Nb2NiRuSn2 [I-42d], Sb on Sn's site / ML-HSE06 (remark: further charges may be stable) / (-/0) level relative to the valence band maximum: 0.87 eV